Surrogate-model predictions for real and hypothetical materials (not calculations).

rhombohedral La<sub>3</sub>SnO<sub>6</sub> (#146), neutral O vacancy (VO), in the oxygen-rich limit / ML-r2SCAN meta-GGA / defect formation enthalpy ΔH<sub>f</sub>: 4.46 eV
cubic Er<sub>2</sub>OsF (#225), neutral Os vacancy (VOs), in the osmium-rich limit / ML-r2SCAN meta-GGA / defect formation enthalpy ΔH<sub>f</sub>: 0.38 eV
Si(SO4)2 (C2/c), neutral S vacancy, S-rich / ML-r2SCAN+rVV10 / defect formation enthalpy ΔH<sub>f</sub>: 7.38 eV
triclinic Cd<sub>7</sub>Sc<sub>8</sub>CeO<sub>24</sub> (#2), neutral O vacancy (VO), in the oxygen-rich limit / ML-r2SCAN meta-GGA / defect formation enthalpy ΔH<sub>f</sub>: -0.24 eV
orthorhombic Sr<sub>3</sub>Ge<sub>3</sub>O<sub>8</sub> (#44), neutral O vacancy (VO), in the oxygen-rich limit / ML-r2SCAN meta-GGA / defect formation enthalpy ΔH<sub>f</sub>: 3.24 eV
cubic Zr<sub>4</sub>IrNb (#216), neutral Ir vacancy (VIr), in the iridium-rich limit / ML-r2SCAN meta-GGA / defect formation enthalpy ΔH<sub>f</sub>: 3.88 eV
InAl3P4 (P-43m), neutral In vacancy, In-rich / ML-r2SCAN meta-GGA / defect formation enthalpy ΔH<sub>f</sub>: 4.85 eV
cubic ZrPtGe (#216), neutral Zr vacancy (VZr), in the zirconium-rich limit / ML-r2SCAN meta-GGA / defect formation enthalpy ΔH<sub>f</sub>: 5.31 eV
monoclinic CoZr<sub>2</sub>S<sub>4</sub> (#8), neutral Zr vacancy (VZr), in the zirconium-rich limit / ML-r2SCAN+rVV10 / defect formation enthalpy ΔH<sub>f</sub>: 4.59 eV
tetragonal La<sub>7</sub>ErSc<sub>4</sub>GaAg<sub>5</sub> (#123), neutral Ga vacancy (VGa), in the gallium-rich limit / ML-r2SCAN meta-GGA / defect formation enthalpy ΔH<sub>f</sub>: 2.33 eV
Y4MnOSe6 (P63mc), neutral Y vacancy, Y-rich / ML-r2SCAN meta-GGA / defect formation enthalpy ΔH<sub>f</sub>: 6.84 eV
tetragonal ScMnAsO (#129), neutral As vacancy (VAs), in the arsenic-rich limit / ML-r2SCAN+rVV10 / defect formation enthalpy ΔH<sub>f</sub>: 2.62 eV
monoclinic Ga<sub>2</sub>Te<sub>3</sub> (#9), neutral Te vacancy (VTe), in the tellurium-rich limit / ML-r2SCAN meta-GGA / defect formation enthalpy ΔH<sub>f</sub>: 1.46 eV
orthorhombic RaSrAuGe<sub>3</sub> (#69), neutral Au vacancy (VAu), in the gold-rich limit / ML-r2SCAN meta-GGA / defect formation enthalpy ΔH<sub>f</sub>: 1.57 eV
In5P8S5 (C2), neutral S vacancy, S-rich / ML-HSE06+D3 / defect formation enthalpy ΔH<sub>f</sub>: 1.67 eV
cubic Na<sub>3</sub>SbSe<sub>3</sub> (#198), neutral Sb vacancy (VSb), in the antimony-rich limit / ML-r2SCAN+rVV10 / defect formation enthalpy ΔH<sub>f</sub>: 2.35 eV
monoclinic Be<sub>9</sub>BO<sub>9</sub>N (#8), neutral O vacancy (VO), in the oxygen-rich limit / ML-r2SCAN meta-GGA / defect formation enthalpy ΔH<sub>f</sub>: 7.60 eV
monoclinic HBaTe (#11), neutral Te vacancy (VTe), in the tellurium-rich limit / ML-r2SCAN meta-GGA / defect formation enthalpy ΔH<sub>f</sub>: 1.85 eV
tetragonal La<sub>7</sub>YZn<sub>16</sub>Ga<sub>16</sub> (#123), neutral Zn vacancy (VZn), in the zinc-rich limit / ML-r2SCAN meta-GGA / defect formation enthalpy ΔH<sub>f</sub>: 0.53 eV
orthorhombic W<sub>3</sub>As<sub>8</sub> (#55), neutral W vacancy (VW), in the tungsten-rich limit / ML-r2SCAN+U / defect formation enthalpy ΔH<sub>f</sub>: 2.68 eV
orthorhombic YCuIn<sub>2</sub> (#63), neutral Y vacancy (VY), in the yttrium-rich limit / ML-r2SCAN meta-GGA / defect formation enthalpy ΔH<sub>f</sub>: 2.35 eV
monoclinic Ba<sub>5</sub>Ir<sub>3</sub>RuO<sub>16</sub> (#12), neutral O vacancy (VO), in the oxygen-rich limit / ML-r2SCAN meta-GGA / defect formation enthalpy ΔH<sub>f</sub>: 2.01 eV
monoclinic Nb<sub>7</sub>Ru<sub>6</sub>Be<sub>8</sub> (#6), neutral Nb vacancy (VNb), in the niobium-rich limit / ML-r2SCAN meta-GGA / defect formation enthalpy ΔH<sub>f</sub>: 2.65 eV
orthorhombic YSn<sub>2</sub>TaN<sub>4</sub> (#61), neutral Sn vacancy (VSn), in the tin-rich limit / ML-r2SCAN meta-GGA / defect formation enthalpy ΔH<sub>f</sub>: 1.59 eV